# Output of a DFT surrogate for known or invented materials (not simulated directly)

Calculations on GdBaB₃C₃F in Cmce with ML-hybrid DFT (HSE06) yield a predicted band gap of 0.00 eV. With ML-DFT (r2SCAN), we obtain for Cu₃SiO₅ in Cmmm a bulk modulus B0 of 124 GPa. With ML-r2SCAN+U, we obtain for Mn₅Ti₄TeO₁₇ in R3̄m (at T = 300 K) an isotopically pure lattice thermal conductivity of 6.5 W/mK. With an ML model of a learned potential, we obtain for amorphous Ge₀.₄₁Se₀.₄Te₀.₁₉ a mass density of 4.71 g/cm^3. With ML-DFT (r2SCAN), we obtain for PuNpKO₆ in R3̄m an average electron effective mass of 5.4 m0. With ML-DFT (r2SCAN), we obtain for CaGeTe2 in R-3m an electronic dielectric constant of 12.1. With ML-r2SCAN, quasi-harmonic to first order, we obtain for Hg₃Cd₃Zn₂Se₈ in I4̄2m a r²SCAN orientation-averaged coefficient of linear thermal expansion at 300 K of 5.1 ppm/°C. Calculations on W₂K₃Na₃O₆F₆ in R3̄ with ML-DFT (r2SCAN) yield a predicted band gap of 4.92 eV. With ML-r2SCAN+rVV10, we obtain for amorphous Ga30Ge8Se58Te4 (remark: a learned potential made the glass) a formation energy per atom (E_form) of -0.47 eV atom⁻¹. With ML-r2SCAN+rVV10, we obtain for the (102) surface of Ti25Ru3C21N8 in P4/ncc an electron work function of 4.09 eV. With ML-DFT (r2SCAN), we obtain for GaAs (110) contacted by IrSi an interfacial energy of 1.35 J/m^2. Calculations on Ag (001) in contact with LiTaO₃ (112̄0) with ML-r2SCAN+rVV10 with HSE06 band edges yield a φBn of 1.14 eV.